Learned estimates of DFT results (not simulated directly):

ML-DFT-PBEsol run on La₂Sc₁₅Zn₃Pd₁₂Ru₄(213̄1) slab (space group No. 166) finished: surface energy σ = 1.51 J/m²
ML-r²SCAN+rVV10 run on KAlSe₂(321) slab (space group No. 140) finished: surface energy σ = 0.41 J/m²
ML-DFT-r2SCAN run on VPd₂Pt₄(201) slab (space group No. 12) finished: surface energy σ = 1.92 J/m²
ML-DFT-r2SCAN run on TaTiV₃Cr(130) slab (space group No. 58) finished: surface energy σ = 2.48 J/m²
ML-DFT-r2SCAN run on Na₃SrSc₃Ti₂S₁₁(101̄) slab (space group No. 8) finished: surface energy σ = 0.44 J/m²
ML-DFT-r2SCAN run on Au₂GdO₃(010) slab (space group No. 15) finished: surface energy σ = 0.84 J/m²
ML-DFT-r2SCAN run on Sr2As2S5 (space group Pca21), (001) surface finished: surface energy σ = 0.34 J/m²
ML-DFT-PBEsol run on Ru₇Ni₃(112̄0) slab (space group No. 186) finished: surface energy σ = 2.89 J/m²
ML-DFT-r2SCAN run on SrF2 (space group Pbcn), (010) surface finished: surface energy σ = 0.59 J/m²
ML-DFT-r2SCAN run on AgPdRhO₄(011) slab (space group No. 74) finished: surface energy σ = 1.26 J/m²
ML-DFT-r2SCAN run on Y₂AgSe(151) slab (space group No. 63) finished: surface energy σ = 0.85 J/m²
ML-DFT-r2SCAN run on GaSc₈Sn₈Sb₇O₄₈(112̄) slab (space group No. 1) finished: surface energy σ = 1.36 J/m²
ML-DFT-PBEsol run on RePd2 (space group Immm), (150) surface finished: surface energy σ = 2.38 J/m²
ML-DFT-r2SCAN run on Er₃Ir₃Ga₈(011) slab (space group No. 71) finished: surface energy σ = 1.37 J/m²
ML-r²SCAN+rVV10 run on Ba₂Bi₂O₂Se₃(001) slab (space group No. 12) finished: surface energy σ = 0.41 J/m²
ML-DFT-r2SCAN run on BiCdO₂Cl(113) slab (space group No. 99) finished: surface energy σ = 0.56 J/m²